1. Sc2RhAl2 (C2/m): ML-r2SCAN B_0 97 GPa
2. monoclinic intermetallic LaNiCu (C2/m, No. 12): ML-r2SCAN B_0 73 GPa
3. monoclinic strontium thioaluminate (Pm, No. 6): ML-r2SCAN+rVV10 B_0 39.3 GPa
4. tetragonal intermetallic SrCu5Be4 (P4/mmm, No. 123): ML-r2SCAN B_0 95 GPa
5. cubic intermetallic Ru2TaAl (Fm-3m, No. 225): ML-r2SCAN B_0 263 GPa
6. monoclinic zirconium titanium oxide ZrTi2O6 (C2/c, No. 15): ML-r2SCAN B_0 172 GPa
7. tetragonal Y4Sb3ClO7 (P42mc, No. 105): ML-r2SCAN B_0 82 GPa
8. trigonal niobium vanadium cobalt germanide Nb4V3Co13Ge9 (P-3, No. 147): ML-r2SCAN B_0 199 GPa
9. orthorhombic thulium copper palladium sulfide Tm3Cu8Pd2S10 (Pmm2, No. 25): ML-r2SCAN B_0 92 GPa
10. cubic niobium thallium vanadium oxide NbTl2VO6 (Pm-3m, No. 221): ML-r2SCAN+rVV10 B_0 164 GPa
11. trigonal Cs2Hf2NiSeS5 (P3121, No. 152): ML-r2SCAN+rVV10 B_0 42.8 GPa
12. orthorhombic chromium rhodium carbide Cr4Rh10C11 (C222, No. 21): ML-r2SCAN B_0 269 GPa
13. hexagonal hafnium gallium iron germanide Hf3Ga4Fe7Ge3 (P63/mmc, No. 194): ML-LDA B_0 180 GPa
14. triclinic In2(Hg2O4)(SeO3)2·4H2O (P-1, No. 2): ML-r2SCAN+rVV10 B_0 42.6 GPa
15. trigonal CaMgGaSiAs (P3m1, No. 156): ML-r2SCAN+rVV10 B_0 61 GPa
16. orthorhombic calcium manganese phosphide CaMn5P3 (Cmcm, No. 63): ML-r2SCAN B_0 75 GPa